crystal, space group, system, theory, remark, result
Sr3Nb2Al6BiO19, "Cc, No. 9", -, ML-r2SCAN meta-GGA, without LO-TO splitting, ω_max(Γ) 910 cm⁻¹
NaRb2In3I6, C2/m, -, ML-r²SCAN+rVV10, -, predicted energy band gap 2.62 eV
Tl(0001) on YOF(0001) (rhombohedral oxyfluoride structure), -, -, ML-r²SCAN+rVV10 with HSE06 band edges, -, Schottky barrier to the conduction band 2.44 eV
Sr0.5Ba0.5HfO3/Sr0.5Ba0.5TiO3 heterojunction on a (001) LaYO3 substrate, -, -, an ML model of a dielectric-dependent hybrid + spin-orbit coupling, this method failed a lab check, valence band offset ΔEv (positive if lower in Ba0.5Sr0.5TiO3) -0.84 eV
Ba2SbAt, "R-3m, No. 166", at a temperature of 300 K, ML-r²SCAN+rVV10, -, lattice thermal conductivity κ_pure of isotopically pure material 1.43 W/(m·K)
Ga0.25Al0.75As/In0.4375Al0.125Ga0.4375P heterojunction on a (001) AlAs0.5P0.5 substrate, -, -, ML-HSE06 + spin-orbit coupling, this method failed a lab check, conduction band offset ΔEc (positive if lower in Al0.75Ga0.25As) 0.16 eV
amorphous Fe90Zr7Y2W1, -, -, ML-r2SCAN meta-GGA, a learned potential made the glass, energy of formation from the elements 0.11 eV per atom
Nd2CuTiO6, Pca21, -, ML-HSE06 hybrid DFT, 4f levels left out, predicted energy band gap 3.10 eV
Zn3Ge2O7(160), "C222_1, No. 20", -, ML-r2SCAN meta-GGA, -, valence band maximum below the vacuum level 7.21 eV
TlNa2Zn2F7, "I4/mmm, No. 139", -, ML-r2SCAN meta-GGA, -, effective mass of holes 1.92 mₑ
Sr2La2Ge2O9, "P-1, No. 2", -, ML-r2SCAN meta-GGA, -, electron band mass 0.52 mₑ
ordered La8Mg3.5Cd0.5Cu7Ni, "I-4, No. 82", -, ML-r2SCAN meta-GGA, -, incompressibility 49.3 GPa
amorphous Si43Zr29Al15Ti13 oxide, -, -, ML-r²SCAN+rVV10, a learned potential made the glass, elastic modulus (E) 90 GPa
Na3Li2ReS3O3, "P-1, No. 2", -, ML-r2SCAN meta-GGA, -, "average lattice thermal conductivity κL at 300 K without isotope scattering (Boltzmann transport equation, r2SCAN) 1.35 W/(m·K)"
Rb2CuCl4, "Cmce, No. 64", -, ML-r2SCAN meta-GGA, -, effective mass of holes 1.91 mₑ
amorphous TeO2-doped SiO2 (6 mol% TeO2), -, -, ML-r²SCAN+rVV10, a learned potential made the glass, elastic modulus (E) 65 GPa